Estimated by a model fitted to DFT

## 3C-SiC, diffusing Sr interstitials with charge +2
estimated HSE06 results
migration enthalpy: 2 eV